Learned estimates of DFT results for possibly hypothetical materials:

Co3Si2Ag3Se2S8O6 [P-1] by ML-r2SCAN+U+rVV10 → E(lowest non-FM order) − E(FM) -7 meV per magnetic atom
YSi<sub>2</sub>(10-11) (P6/mmm) with a CaZn<sub>2</sub>As<sub>2</sub>(0001) (P-3m1) overlayer by ML-r2SCAN+rVV10 → shortest nearest-neighbor distance across the interface 2.42 Å